# ML estimates for possibly hypothetical materials (not calculations)

ML-r2SCAN with HSE06 band edges predicts that 3C-SiC (100) covered by TiIr3 (remark: this method failed a lab check) has an n-type barrier height of 0.7 eV.